Task: estimate the ML-r²SCAN result for BaGeN₂ (P4/nmm) (remark: without LO-TO splitting).
Answer: highest Γ-point phonon frequency 755 cm-1